| crystal | space group | case | method | remark | acceptor level (0/−1) above Ev [eV] |
|---|---|---|---|---|---|
| CaGe2O5 | #2 | substitutional Al on the Ge site | ML-HSE06 | further charges may be stable | 1.0 |
| Cs4P2Se9 | #15 | substitutional As on the Se site | ML-HSE06 | further charges may be stable | 1.2 |
| copper scandium oxide CuScO2 | #166 | substitutional Mg on the Cu site | ML-HSE06 | further charges may be stable | 2.9 |
| lithium magnesium bromide Li2MgBr4 | #65 | substitutional Pd on the Li site | ML-HSE06 | further charges may be stable | 4.0 |
| Sr2Zr7O16 | R-3 | Al on Zr's site | ML-HSE06 | further charges may be stable | 1.0 |
| BaSbO2Cl | Cmcm | N on O's site | ML-DD-RSH-CAM | further charges may be stable | 2.1 |
| BaGe4O9 | P321 | interstitial O | ML-HSE06 | further charges may be stable | 3.3 |
| Ba3CaSi2 | Ibam | Pr on Ba's site | ML-r²SCAN with HSE06 band edges | further charges may be stable; 4f levels left out | 0.5 |
| potassium sodium aluminum germanide KNa2Al3Ge3 | #146 | Na-on-Al antisite defect | ML-DD-RSH-CAM | further charges may be stable | 0.0 |
| ZnCu2SiS4 | #121 | substitutional N on the S site | ML-HSE06 | further charges may be stable | 0.7 |
| half-Heusler BiCoZr | - | substitutional Sn on the Bi site | ML-r²SCAN with HSE06 band edges | further charges may be stable | 0.1 |
| MnLa6Ge2S14 | #143 | missing Ge atom | ML-r²SCAN with HSE06 band edges | further charges may be stable | 1.4 |
| Th2Se5 | Pbcn | Ca on Se's site | ML-r²SCAN with HSE06 band edges | further charges may be stable | 0.6 |
| C10H12La2O16 | #14 | substitutional Cl on the O site | ML-r²SCAN+rVV10 with HSE06 band edges | further charges may be stable | 4.2 |
| AuPO4 | #15 | substitutional Mo on the P site | ML-DD-RSH-CAM | further charges may be stable | 4.6 |
| Mg2OS | #8 | missing S atom | ML-DD-RSH-CAM | further charges may be stable | 5.3 |
| magnesium zinc oxide MgZnO2 | #166 | substitutional N on the O site | ML-r²SCAN with HSE06 band edges | further charges may be stable | 1.9 |
| Na9MgSi6RhSO22 | #2 | substitutional Al on the Si site | ML-HSE06 | further charges may be stable | 1.0 |
| Mg3ZnSb2Ir2 | #33 | substitutional vanadium on the Ir site | ML-HSE06 | further charges may be stable | 0.3 |
| scandium molybdenum nitride ScMoN3 | #11 | N self-interstitial | ML-r²SCAN with HSE06 band edges | further charges may be stable | 1.8 |
| leiteite ZnAs2O4 | - | substitutional F on the O site | ML-HSE06 | further charges may be stable | 3.6 |
| MoErO4Cl | #12 | substitutional Se on the Cl site | ML-r²SCAN with HSE06 band edges | further charges may be stable; 4f levels left out | 2.5 |
| CsCa(N3)3·H2Te | P-1 | N vacancy | ML-DD-RSH-CAM | further charges may be stable | 4.2 |
| Y4BaSi5O17 | #11 | substitutional As on the Si site | ML-r²SCAN with HSE06 band edges | further charges may be stable | 3.8 |
| Cu2ZnSiTe2S2 | C2 | N on Te's site | ML-DD-RSH-CAM | further charges may be stable | 0.1 |
| MgPTe3 | #148 | missing P atom | ML-DD-RSH-CAM | further charges may be stable | 1.5 |
| ZnTaO3H | P-1 | O vacancy | ML-DD-RSH-CAM | further charges may be stable | 5.4 |
| zinc indium gallium oxide ZnInGaO4 | #63 | substitutional N on the O site | ML-r²SCAN with HSE06 band edges | further charges may be stable | 1.3 |
| Sr3P4 | Fdd2 | C on P's site | ML-DD-RSH-CAM | further charges may be stable | 1.4 |
| ZnP2 | P21/c | Si on P's site | ML-HSE06 | further charges may be stable | 0.8 |
| Mg2MoS7Te | #4 | substitutional Co on the Mg site | ML-r²SCAN with HSE06 band edges | further charges may be stable | 1.9 |
| tin sulfide SnS2 | #164 | missing Sn atom | ML-r²SCAN with HSE06 band edges | further charges may be stable | 1.9 |